# Output of a DFT surrogate for possibly hypothetical materials

Sn2Sc (space group C2/m) was studied in ML-r²SCAN, where its plasma frequency equals 4.69 eV. Pd2AsSe (space group P21/c) was studied in ML-r2SCAN+rVV10, from the Fermi surface, where its directionally averaged Drude plasma energy equals 3.12 eV. Within ML-r²SCAN, Ti3Fe2Rh (space group P4/mmm) is found to have a plasma frequency of 4.20 eV. Within ML-r²SCAN, Ta2NbMg (space group P4/mmm) is found to have a plasma frequency of 4.80 eV. La4BiTe7 (space group P-4m2) was studied in ML-r2SCAN+rVV10, where its plasma frequency equals 4.33 eV. TiRhP2 (space group Pmc21) was studied in ML-r²SCAN, where its plasma frequency equals 2.68 eV. Within ML-r²SCAN, Mg2Rh3As (space group R-3m) is found to have a plasma frequency of 3.92 eV. Mn3B2 (space group P4/mbm) was studied in ML-r²SCAN, where its plasma frequency equals 3.27 eV. Ca7YMg2Zn14Cu8 (space group Cmcm) was studied in ML-r²SCAN, where its plasma frequency equals 3.74 eV. Within ML-r2SCAN+rVV10, InGaSe2 (space group I4/mcm) is found to have a plasma frequency of 0.58 eV. Mg4PdAg3 (space group P4/mmm) was studied in ML-r²SCAN, where its plasma frequency equals 7.70 eV. Mg14InSc (space group P4/mmm) was studied in ML-r²SCAN, where its plasma frequency equals 4.95 eV. Within ML-r²SCAN, BaEr2Ga3Ni2Ir4 (space group Cm) is found to have a plasma frequency of 2.90 eV. Within ML-r²SCAN, Sr8Fe2S (space group C2/m) is found to have a plasma frequency of 1.33 eV. Sr2IrGa3 (space group P63/mmc) was studied in ML-r²SCAN, where its plasma frequency equals 3.45 eV. Sr2Pt3AuSb4 (space group P-4m2) was studied in ML-r2SCAN+rVV10, where its plasma frequency equals 4.16 eV. LaMg20Al2Pd2 (space group P63mc) was studied in ML-r²SCAN, where its plasma frequency equals 2.98 eV. Within ML-r²SCAN, Zr3NbSc2 (space group P4/mmm) is found to have a plasma frequency of 3.46 eV. ZrAgInSn (space group Pmmm) was studied in ML-r²SCAN, where its plasma frequency equals 5.12 eV. Sr4IrPd (space group C2/c) was studied in ML-r²SCAN, where its plasma frequency equals 2.32 eV. Within ML-r²SCAN, ScMnNb2Os4 (space group P-3m1) is found to have a plasma frequency of 3.25 eV. Lu2GaAs (space group Cmcm) was studied in ML-r2SCAN+rVV10, where its plasma frequency equals 3.09 eV. Within ML-r²SCAN, La2ScGa2 (space group P4/mbm) is found to have a plasma frequency of 2.26 eV. Within ML-r²SCAN, SrSc3As3 (space group P3m1) is found to have a plasma frequency of 1.84 eV. Within ML-r²SCAN, Mg3Rh3Zn2B (space group P-62m) is found to have a plasma frequency of 3.96 eV. MnIn2Ge2Ru5Rh12 (space group C2/m) was studied in ML-r²SCAN, where its plasma frequency equals 2.89 eV. Co5IrPt2 (space group I4mm) was studied in ML-r²SCAN, where its plasma frequency equals 5.11 eV. Within ML-r²SCAN, Y2SbO2 (space group I4/mmm) is found to have a plasma frequency of 4.80 eV. Within ML-r²SCAN, CoIrNi (space group I4mm) is found to have a plasma frequency of 6.14 eV. Within ML-r²SCAN, Y6NiAl2 (space group P4mm) is found to have a plasma frequency of 2.04 eV. Within ML-r²SCAN, Sr8RhAu2 (space group C2/m) is found to have a plasma frequency of 2.12 eV. Within ML-r²SCAN, Ca8Zr9Ti3In4Pt16 (space group R3) is found to have a plasma frequency of 1.61 eV.